Surrogate-model predictions

According to surrogate r²SCAN+rVV10, DyCl3(021) with a Ni2Si(100) overlayer (remark: this method failed a lab check: work of separation) has a work of interfacial separation of 0.9 J m⁻².
At the surrogate r²SCAN+rVV10 level, Ta2GaC(0001) with a Co2MnSi(111) overlayer shows a work of interfacial separation of 4.9 J m⁻².
According to surrogate r²SCAN+rVV10, Au(111) with a NdB6(111) overlayer has a work of interfacial separation of 1.9 J m⁻².
At the surrogate r²SCAN+rVV10 level, LuMg(111) with an YMg(100) overlayer shows a work of interfacial separation of 1.9 J m⁻².
According to surrogate r²SCAN+rVV10, P63/mmc Cd(10-11) on Fm-3m MgO(100) (remark: this method failed a lab check: work of separation) has a work of interfacial separation of 0.5 J m⁻².
According to surrogate r²SCAN+rVV10, SrBiO3(011) with an AlN(10-10) overlayer has a work of interfacial separation of 2.4 J m⁻².
According to surrogate r²SCAN+rVV10, YB12(100) with a Cu(111) overlayer has a work of interfacial separation of 3 J m⁻².
According to surrogate r²SCAN+rVV10, AgInTe2(001) with a RbCl(100) overlayer has a work of interfacial separation of 0.2 J m⁻².
At the surrogate r²SCAN+rVV10 level, PdCoO2(0001) with a NbSi2(0001) overlayer shows a work of interfacial separation of 5.6 J m⁻².
According to surrogate r²SCAN+rVV10, bcc W(110) with a Ru2Si(010) overlayer has a work of interfacial separation of 5.5 J m⁻².
At the surrogate r²SCAN+rVV10 level, Ir3Si4(100) with a LaMg(100) overlayer shows a work of interfacial separation of 2.9 J m⁻².
At the surrogate r²SCAN+rVV10 level, NbSi2(10-11) with a HfMo2(100) overlayer shows a work of interfacial separation of 5.2 J m⁻².